Rough figures, taken from calculations and perturbed at random.

The ε(+2/+1) − Ev that approximate HSE06 assigns to a F interstitial adjacent to Al replacing Ga in monoclinic InGaZnO4 (IGZO) (P2/m, alloy in an ordered configuration) (remark: Al_Ga–F_i(+1) can rearrange into a lower defect; Al_Ga–F_i can rearrange into a lower defect) is about 0.0 eV.
Note that the approximate r2SCAN ε(0/−2) − Ev for Hf replacing Zr adjacent to Ca replacing Zr in monoclinic zirconia (remark: the host may rearrange around Ca_Zr–Hf_Zr(0)) is about 0.59 eV.
Method: approximate r2SCAN; property: ε(+7/+5) − Ev; structure: a H interstitial adjacent to C replacing O in monoclinic ordered Hf0.5Zr0.5O2 (Pc, alloy in an ordered configuration) (remark: the host may rearrange around C_O–H_i(+7); C_O–H_i(+7) may not be converged); value: about 1.5 eV.
The table lists the approximate HSE06 ε(+1/−1) − Ev for F on O's site in alpha-Al2O3 (R-3c) as about 7.40 eV.
As for Al on Zn's site next to Sn on Zn's site in wurtzite ZnO (P63mc), the ε(+3/+1) − Ev with approximate r2SCAN comes out at 1.6 eV.
For a system consisting of a Cu interstitial adjacent to Ba replacing Hf in monoclinic hafnium oxide (P2_1/c) (remark: Ba_Hf–Cu_i(+3) may not be converged; the host may rearrange around Ba_Hf–Cu_i(+3)), the approximate HSE06 ε(+3/+2) − Ev is 0.7 eV.
Within approximate HSE06, the ε(+2/+1) − Ev for a Si vacancy adjacent to P replacing Si in zircon-type ZrSiO4 (remark: the host may rearrange around P_Si–v_Si(+2); P_Si–v_Si(+1) can rearrange into a lower defect; the host may rearrange around P_Si–v_Si(+1); P_Si–v_Si can rearrange into a lower defect; a lower state of P_Si–v_Si(+2) may be missing) comes to about 1.6 eV.
According to approximate r2SCAN, the ε(0/−1) − Ev for Mn on Ga's site next to interstitial N in wurtzite GaN (P63mc) equals 2.21 eV.
